Estimates, from a fitted model

Columns: ML-estimated band gap [eV]; ML-estimated room-temperature thermal conductivity [W/(m K)]; ML-estimated formation enthalpy [eV atom⁻¹]
La1.24Ti0.76O2.28N0.66, 2.50, 2.3, -3.19
Ba0.12Sr1.88YNbO6, 3.95, 2.4, -3.41
Zn0.55S0.15Ga0.85P0.45, 1.52, 3.0, -0.41
Cl3In2LuO4Pb, 3.51, 1.6, -2.11
CsRb0.84Cl3, 3.39, 0.63, -1.83
SiHg3.9Zn0.1S6, 2.03, 0.55, -0.40
BaYbSi3AgO9, 3.53, 2.7, -3.06
KLiGe2S5, 3.10, 1.3, -0.86
Na2Zn(SiS3)2 (Fdd2), 3.81, 1.3, -1.09
Ag3Co(CP)6, 2.26, 2.9, 0.46
Eu0.85Sr0.15F2, 3.83, 2.1, -4.13
Zr0.8Hf0.2Br3.23, 0.96, 0.9, -1.62
CuBr0.7Cl0.3, 2.95, 0.69, -0.58
Ca2Li3Sb2Se13As3, 1.39, 0.66, -0.73
SrHg2Sb2, 0.13, 1.0, -0.43
Gd0.08Y2.92Al5O12, 6.43, 10, -3.69
LiTiCu3O4, 2.20, 1.6, -1.72
Cu2GeS4, 1.01, 2.0, -0.37
BaAg2SiSe4, 1.79, 0.47, -0.90
cubic KBr0.99Cl0.01 (Fm-3m), 7.24, 3.3, -2.05
TlCu0.04Ag0.96Se2, 0.81, 0.77, -0.19
LiYScP5O16, 7.05, 3.0, -2.92
EuTl2GeSe4, 1.64, 0.50, -0.88
Rb0.06K2.94V3Bi2O12, 2.54, 1.3, -2.15
Na2Si2Hg3O8, 3.32, 1.7, -1.84
MgAg2SnSe4, 1.53, 0.67, -0.56
LiAsNiO4, 4.21, 4.6, -1.72
RuSiS, 1.21, 17, -0.60
GdYbAsO, 0.69, 2.1, -2.50
Cu0.3Ag2.7SbSe4, 0.63, 0.40, -0.16
tetragonal Mg2AgGaS4 (I-42m), 3.19, 1.7, -1.16
BaSiAg2S4, 2.40, 0.54, -1.06